Estimated by a model fitted to DFT

[ML-r²SCAN+rVV10] cubic LaRh₂(100)/tetragonal Ta₂Ni(211) interface: ideal work of separation = 4.27 J/m^2
[ML-r²SCAN+rVV10] cubic ZrRu(100)/rhombohedral CuRhO₂(101̄4) interface (remark: this method failed a lab check: work of separation): ideal work of separation = 4.47 J/m^2
[ML-r²SCAN+rVV10] Pmn21 WTe2(001) on P21/m Ir4Si5(10-1): ideal work of separation = 1.06 J/m^2
[ML-r²SCAN+rVV10] Ti-terminated Ti₂AlC(0001) covered by Al(001) (remark: this method has passed no lab check, and failed one on pairs that react): ideal work of separation = 4.08 J/m^2
[ML-r²SCAN+rVV10] Pm-3m NbRh3(100) on R-3m B6O(0001) (remark: this method failed a lab check: work of separation): ideal work of separation = 4.12 J/m^2
[ML-r²SCAN+rVV10] cubic LuNiSb(110)/orthorhombic K₂Se₃(100) interface: ideal work of separation = 1.98 J/m^2
[ML-r²SCAN+rVV10] hexagonal Ti(0001)/orthorhombic Cu₂ZnSiS₄(110) interface (remark: this method failed a lab check: work of separation): ideal work of separation = 2.26 J/m^2
[ML-r²SCAN+rVV10] GaSe(0001) [P6̄m2]/cubic Rb₂O(111) interface: ideal work of separation = 0.3 J/m^2